Estimates, from a fitted model

# ML-estimated volume per atom [Å³]; ML-estimated enthalpy of formation ΔH_f [eV/atom]; ML-estimated Debye temperature [K]
YH9P2SO4 = 11.65 -1.1 310
Na3Ti3Nb3Te2O19 = 13.04 -2.5 418
SnH18C14Br4N2 = 12.61 -0.10 199
Cd0.75Mg0.25Cu2 = 14.23 -0.06 266
MnH12CuP6O6 = 11.93 -0.79 305
NaLiWO4 = 12.67 -2.3 355
Rb3Nb2Cl9 = 27.8 -1.9 170
K3Tm6BrO10 = 16.35 -3.4 347